Approximate values from a learned model for possibly hypothetical materials

GaGe9 in P-3m1 | ML-r2SCAN+D4 | estimated band gap: 0.0 eV
Ag2AsBiS4 in F23, No. 196, at 300 K | ML-r2SCAN+rVV10 | isotopically pure lattice thermal conductivity: 0.4 W/(m K)
In0.5625Al0.4375As0.875Sb0.125/InxAl1−xSb (x = 0.375) heterostructure, coherently strained to (001)-oriented In0.25Al0.75Sb | ML-HSE06 with spin–orbit coupling (remark: this method failed a lab check) | electron barrier from the first layer into the second: 1.0 eV
a-SiO2/a-HfO2 heterostructure with a ternary oxide interlayer of 50 cation% La and 50 cation% Sr | ML-r²SCAN (remark: a learned potential made the glass; this method failed a lab check; the HfO2 is largely crystalline) | threshold shift: -0.96 V